Machine-learning estimates, not calculations

bulk hexagonal BN, nearest-neighbor pair of a Ni interstitial and B in place of one N atom; surrogate HSE06; binding energy (positive if they attract) (B_N(+1) + Ni_i(+1) → B_N–Ni_i(+2)): 1.72 eV
α-quartz GeO2, S on O's site next to interstitial H; ML-HSE06; E_B (neutral): 0.13 eV
wurtzite GaN, O_N substitutional defect directly beside Na substituting for Ga; estimated HSE06; binding energy of the -1 complex: 1.84 eV
θ-Al2O3, P occupying one O site directly beside the N-on-O substitution; ML-estimated HSE06; binding energy associated with N_O(0) + P_O(0) → N_O–P_O(0): 1.93 eV
α-quartz SiO2, Mg on the Si sublattice as a nearest neighbour of one Se atom in place of a host O atom; surrogate HSE06; binding energy (positive if they attract) (Mg_Si(+1) + Se_O(+1) → Mg_Si–Se_O(+2)): 5.86 eV
wurtzite AlN in P63mc, extra, interstitial K atom beside interstitial H; ML-HSE06; binding energy of the 0 complex: 0.95 eV
Si2N2O in Cmc21, silver atom occupying a silicon site next to fluorine at an oxygen site; ML-estimated HSE06; binding energy for all-neutral constituents: 5.53 eV
diamond-cubic Ge in Fd-3m, In on Ge's site next to Zn on Ge's site; estimated HSE06; equilibrium binding energy at the valence band's top: 0.06 eV